Na4LaY3F16 (C2/m, monoclinic)
functional: ML-r2SCAN meta-GGA
εs: 9.2

YBi2Se6 (I4/mmm, tetragonal)
functional: ML-r2SCAN+rVV10
rigidity modulus: 22.1 GPa

Na2YO2F (P-3m1, trigonal), (0001)-oriented surface
functional: ML-r2SCAN+rVV10
valence band maximum below the vacuum level: 4.12 eV

Pm-3m SrTl(110) on Cmcm Sr2Ta2O7(010)
functional: ML-r2SCAN+rVV10 with HSE06 band edges
remark: this method failed a lab check
n-SBH: 0.01 eV

LaB2Te2IrPdRu (Imm2)
functional: ML-r2SCAN, from the Fermi surface
mean plasma energy ħω_p: 2.29 eV

Pnma Cr3C(010) on P-4m2 InGaSb2(100) [zincblende (110)]
functional: ML-r2SCAN+rVV10
remark: this method failed a lab check
work per unit area to separate the interface into two free surfaces: 3.09 J/m²

AgCd2InS4 (Cmmm, orthorhombic)
functional: ML-r2SCAN meta-GGA
rigidity modulus: 31.1 GPa

Li2CdSnS4 (Pmn21)
functional: ML-r2SCAN+rVV10
bulk modulus: 40.6 GPa

amorphous SiO2/HfO2 with a mixed-oxide dipole layer (75% U, 25% Sr)
functional: ML-r2SCAN meta-GGA
remark: a learned potential made the glass; this method failed a lab check; the HfO2 is largely crystalline
threshold-voltage change (ΔVTH): -0.350 V

LaIn3Mo2Rh2W4 (P-42m, tetragonal), neutral missing W atom (VW), W-rich growth conditions
functional: ML-r2SCAN meta-GGA
defect formation enthalpy ΔHf: 2.16 eV

melt-quenched amorphous Sn0.53Ta0.22Si0.19Ga0.06O2.08
functional: ML-r2SCAN+rVV10
remark: a learned potential made the glass
Young's modulus of elasticity: 101 GPa

In0.1875Al0.6875Ga0.125N/In0.1875Al0.8125N on GaN(0001)
functional: ML-HSE06 + spin-orbit coupling
remark: this method failed a lab check
valence band offset of the first layer with respect to the second layer: 0.02 eV

KGaAs2O7 (P-1, triclinic)
functional: ML-r2SCAN meta-GGA
optical dielectric constant: 2.93

NaScW2O8 (I-4c2, tetragonal), neutral missing Na atom (VNa), Na-rich growth conditions
functional: ML-r2SCAN meta-GGA
defect formation enthalpy ΔHf: 5.65 eV

Zn6CoGe4Te13 (I-4)
functional: ML-HSEsol
εs: 12.5

BaGaF5 (P2_12_12_1, orthorhombic), O dopant on a F site (OF), growth conditions giving the lowest defect formation energy
functional: ML-r2SCAN with HSE06 band edges
remark: further charges may be stable
defect formation energy at mid-gap: 1.21 eV